- Na4Ag3FeO8 (space group R-3m): ML-r2SCAN+U shear modulus 53 GPa
- amorphous Ta48Mg31Hf21 oxide: ML-r2SCAN+rVV10 (remark: a learned potential made the glass) formation energy -3.19 eV/atom
- CaPo (space group Fm-3m), interstitial O, in the growth that favours it most: ML-r2SCAN with HSE06 band edges (remark: further charges may be stable) formation energy with Fermi level in mid gap 1.82 eV
- Ge(100)/HfZn2 interface: ML-DFT (r2SCAN) interface energy 0.47 J/m²
- Ru3Re2Ga3Ti3Ta4 (space group P4/nmm, tetragonal): ML-DFT (r2SCAN) bulk modulus 217 GPa
- ZnGa7Fe16Cu4 (space group R-3m): ML-r2SCAN, quasi-harmonic to first order mean linear thermal expansion at 300 K by r2SCAN 13.7 10⁻⁶/K
- Ga2SiS3 (space group Cc, monoclinic), Ga diffusion via vacancies, ion charge: 1, path: the easiest: ML-r2SCAN on a learned potential's paths migration barrier 0.63 eV
- ZnSc2Si2(310) surface (space group P4/mbm, tetragonal): ML-DFT (PBEsol) work function 4.03 eV
- C8H11Cl2OPtSe (space group P-1, triclinic): ML-hybrid DFT (HSE06) predicted band gap 3.22 eV
- amorphous Ta0.8Ga0.2O2.3 on GaN: ML-r2SCAN with hybrid band edges (remark: a learned potential made the glass; this method failed a lab check) electron barrier 1.40 eV
- MgCl2·12H2O(10-2) surface (space group P21/c, monoclinic), from the bulk band edges: ML-hybrid DFT (HSE06) ionization potential 7.85 eV
- F-43m ZnS(100) on Pnnm In4Te3(010): ML-r2SCAN+rVV10 (remark: this method failed a lab check) work of separation 0.48 J/m²